interface of LaAlxY1−xO3 (x = 0.5) with LaAlO3 on GdScO3(001) | an ML model of a dielectric-dependent hybrid with spin–orbit coupling (remark: this method failed a lab check) | ΔEc (LaAlO3 relative to LaAl0.5Y0.5O3) -1.29 eV
interface of β-Ga2O3 with β-Al1.25In0.5Ga0.25O3 on β-Al0.75Ga1.25O3(−201) | an ML model of a dielectric-dependent hybrid with spin–orbit coupling (remark: this method failed a lab check) | ΔEc (β-Al1.25In0.5Ga0.25O3 relative to β-Ga2O3) 0.56 eV
interface of KTaxNb1−xO3 (x = 0.75) with SrxPb1−xTiO3 (x = 0.5) on KTa0.25Nb0.75O3(001) | an ML model of a dielectric-dependent hybrid with spin–orbit coupling (remark: this method failed a lab check) | ΔEc (Sr0.5Pb0.5TiO3 relative to KTa0.75Nb0.25O3) 0.17 eV
interface of LaxY1−xGaO3 (x = 0.5) with LaAlO3 on Na0.5Ag0.5Ta0.5Nb0.5O3(001) | an ML model of a dielectric-dependent hybrid with spin–orbit coupling (remark: this method failed a lab check) | ΔEc (LaAlO3 relative to La0.5Y0.5GaO3) -0.36 eV
interface of Ba0.5Ca0.5Hf0.25Sn0.75O3 with AgSbO3 on SrTiO3(001) | an ML model of a dielectric-dependent hybrid with spin–orbit coupling (remark: this method failed a lab check) | ΔEc (AgSbO3 relative to Ba0.5Ca0.5Hf0.25Sn0.75O3) -3.24 eV
interface of KxNa1−xTaO3 (x = 0.5) with BaxCa1−xTiO3 (x = 0.5) on Sr0.5Pb0.5Hf0.5Sn0.5O3(001) | an ML model of a dielectric-dependent hybrid with spin–orbit coupling (remark: this method failed a lab check) | ΔEc (Ba0.5Ca0.5TiO3 relative to K0.5Na0.5TaO3) -0.26 eV
interface of KNbO3 with YxBi1−xScO3 (x = 0.5) on LaScO3(001) | an ML model of a dielectric-dependent hybrid with spin–orbit coupling (remark: this method failed a lab check) | ΔEc (Y0.5Bi0.5ScO3 relative to KNbO3) 1.92 eV
interface of KSbO3 with SrGeO3 on KTaO3(001) | an ML model of a dielectric-dependent hybrid with spin–orbit coupling (remark: this method failed a lab check) | ΔEc (SrGeO3 relative to KSbO3) 1.13 eV
interface of β-Al0.75In0.5Ga0.75O3 with β-Al1.25In0.25Ga0.5O3 on β-Al0.5Ga1.5O3(001) | an ML model of a dielectric-dependent hybrid with spin–orbit coupling (remark: this method failed a lab check) | ΔEc (β-Al1.25In0.25Ga0.5O3 relative to β-Al0.75In0.5Ga0.75O3) 0.66 eV
interface of LaGaO3 with LaAlxIn1−xO3 (x = 0.5) on PrScO3(001) | an ML model of a dielectric-dependent hybrid with spin–orbit coupling (remark: this method failed a lab check) | ΔEc (LaAl0.5In0.5O3 relative to LaGaO3) 0.75 eV
SrTiO3/BaZr0.25Sn0.75O3 on KNbO3(001) | an ML model of a dielectric-dependent hybrid with spin–orbit coupling (remark: this method failed a lab check) | ΔEc (BaZr0.25Sn0.75O3 relative to SrTiO3) 0.94 eV
interface of KxNa1−xNbO3 (x = 0.5) with LaxBi1−xScO3 (x = 0.5) on SrHfO3(001) | an ML model of a dielectric-dependent hybrid with spin–orbit coupling (remark: this method failed a lab check) | ΔEc (La0.5Bi0.5ScO3 relative to K0.5Na0.5NbO3) 1.47 eV
interface of CaHfxSn1−xO3 (x = 0.25) with AgTaO3 on CaZr0.5Sn0.5O3(001) | an ML model of a dielectric-dependent hybrid with spin–orbit coupling (remark: this method failed a lab check) | ΔEc (AgTaO3 relative to CaHf0.25Sn0.75O3) -1.12 eV
β-Al0.25In0.5Ga1.25O3/β-AlGaO3 on β-Al0.25Ga1.75O3(−201) | an ML model of a dielectric-dependent hybrid with spin–orbit coupling (remark: this method failed a lab check) | ΔEc (β-AlGaO3 relative to β-Al0.25In0.5Ga1.25O3) 0.95 eV
KTaO3/La0.5Bi0.5GaO3 on PbHf0.5Sn0.5O3(001) | an ML model of a dielectric-dependent hybrid with spin–orbit coupling (remark: this method failed a lab check) | ΔEc (La0.5Bi0.5GaO3 relative to KTaO3) 0.80 eV
interface of β-AlGaO3 with β-(AlxGa1−x)2O3 (x = 0.375) on β-Al0.25Ga1.75O3(010) | an ML model of a dielectric-dependent hybrid with spin–orbit coupling (remark: this method failed a lab check) | ΔEc (β-Al0.75Ga1.25O3 relative to β-AlGaO3) -0.32 eV